Estimates only: a machine-learned model predicted what each named method would give, and no value below is a calculation or measurement. Some random noise has been added.

Estimated pair binding energy for the first-neighbour pair formed by the Ba_Si substitutional defect and one Hf atom in place of a host Ge atom in SiGe, ordered as zinc blende (the real alloy is random) (remark: all defects neutral) (surrogate HSE06): 2.0 eV.
Here the work of separation after relaxation for V(110) on fluorite-type NiSi2(110) with 4.9e14 atoms/cm² of C where the two meet (remark: not checked against measurements) is given by surrogate r2SCAN as about 2.8 J/m2.
The pair stabilization energy (energy saved by combining two neutral defects into a neutral complex) that surrogate HSE06 assigns to an interstitial B atom and one Sn atom in place of a host Zn atom on neighbouring sites in zinc-blende ZnSe is 1.9 eV.
For the bulk-to-interface transfer energy (dopant energy at the best interface site minus that in the semiconductor) for the Ta_i defect at the Ge(110) face beneath a layer of TaPd2 (relaxed from COD 1523675) (remark: an idealized interface), the surrogate r2SCAN value is -3.2 eV.
For one Pt atom in an interstitial position with the Zr_Ge substitutional defect as its nearest neighbour in SiGe, ordered as zinc blende (the real alloy is random) (remark: all defects neutral), surrogate HSE06 gives the defect-pair binding energy as about 3.01 eV.
The relaxed separation work that surrogate r2SCAN assigns to TiAl(101)/rock salt-type CaO(001) with C impurities at 8.8e14 cm⁻² between film and substrate (remark: not checked against measurements) is 0.69 J/m2.
Entry for the Fe(110)/Hf-ended SrHfO3(010) (orthorhombic perovskite structure) interface after the addition of an amount of B equivalent to 3/4 ML (remark: not checked against measurements): surrogate r2SCAN work of separation after relaxation = 2.2 J/m².
The surrogate HSE06 result for the pair dissociation energy (energy needed to split the neutral pair into isolated neutral defects) of one Ni atom in an interstitial position as a nearest neighbour of an extra Pt atom between lattice sites in bulk 2H-MoS2 is 0.45 eV.
According to surrogate r2SCAN, the segregation energy (dopant energy at the best interface site minus that inside the semiconductor) for one Pd atom in an interstitial position at the plane of contact between Re and Si(001) (remark: an idealized interface) equals -1.7 eV.
In surrogate r2SCAN, the work of separation (relaxed separated slabs minus the joined interface, per unit area, with the impurity on its preferred side) associated with Sb(0001) in contact with fluorite-type CaF2(111) across an interface containing 1.3e15 C atoms per square centimetre (remark: not checked against measurements) is 0.1 J/m2.
We consider an extra B atom between lattice sites at the boundary between Si(111) and a film of Cd (remark: an idealized interface), for which the surrogate r2SCAN segregation energy per atom (most stable interface position minus a position inside the semiconductor) is -2.20 eV.
We report the surrogate HSE06 pair binding energy for one Ru atom in place of a host W atom and substitutional Cd on the W site on neighbouring sites in WSe2 (P63/mmc) (remark: all defects neutral) as 1.2 eV.
[surrogate r2SCAN] The interface segregation energy (referenced to the dopant inside the semiconductor, negative if the best interface site attracts it) for a single H interstitial at the buried interface of CaSi-covered Si(110) (remark: an idealized interface) is about -1.0 eV.
System: a cluster of one Al and three Sn substituted next to a vacancy in Ge (remark: all defects neutral); functional: surrogate HSE06; overall binding energy: about 2.55 eV.
The surrogate HSE06 data give the pair binding energy for a single Sb atom replacing O and Al at an interstitial site in adjacent positions in the bixbyite In2O3 lattice (remark: all defects neutral) as about 0.61 eV.
If surrogate HSE06 is used for one C atom in place of a host O atom adjacent to C substituting for Hf in Hf0.5Zr0.5O2 in hafnia's polar orthorhombic form, with Hf and Zr in alternate (001) planes, the resulting binding energy (drop in energy from two distant neutral defects to one neutral pair) is about 1.5 eV.
System: a single Ni interstitial at the buried interface of TiN-covered Si(110) (remark: an idealized interface); functional: surrogate r2SCAN; segregation energy per dopant atom: about -2.1 eV.
Modelling Ga occupying one Si site located at the Si(111)/ScPt boundary (remark: an idealized interface) with surrogate r2SCAN, one finds that the segregation energy (negative when the best interface site is more stable than a site inside the semiconductor) is about -1.0 eV.
